A fitted model's guesses for possibly hypothetical materials (not first-principles results):

orthorhombic Y₃O₄Br in Cmcm, #63, Mg-on-Y substitution; ML-r²SCAN with HSE06 band edges (remark: further charges may be stable); charge-state transition level (−1/0) referenced to the VBM: 1.20 eV
Fd-3m YRh2(100) on R-3 MgPSe3(0001); ML-r²SCAN+rVV10 with HSE06 band edges (remark: this method failed a lab check); n-type Schottky barrier: 1.42 eV
monoclinic Y₂Ge₂O₇ in P2₁/c, #14, (111) slab, from the bulk band edges; ML-DFT (r2SCAN); ionization potential: 7.13 eV
monoclinic K₃Sr₂NpS₆ in P2₁, #4; ML-DFT (r2SCAN); effective mass of electrons: 8.5 mₑ
monoclinic Sr₃GeTi₂O₉ in C2/m, #12; ML-DFT (r2SCAN); effective mass (holes): 1.96 mₑ
hexagonal Zr₃AsN₃ in P6₃/mcm, #193, (11-21) slab; ML-DFT (r2SCAN); WF: 3.83 eV
Ga₀.₃₇₅Al₀.₆₂₅As/In₀.₂₅Ga₀.₇₅As₀.₈₁₂₅P₀.₁₈₇₅, pseudomorphic on GaAs(001); ML-HSE06 + spin-orbit coupling (remark: this method failed a lab check); conduction band discontinuity ΔEc (positive if higher in In₀.₂₅Ga₀.₇₅As₀.₈₁₂₅P₀.₁₈₇₅): -0.44 eV
monoclinic Sr₂Ge₂Se₅ in P2₁/c, #14, Sb-on-Se substitution; ML-r²SCAN+rVV10 with HSE06 band edges (remark: further charges may be stable); charge-state transition level (−1/0) referenced to the VBM: 1.19 eV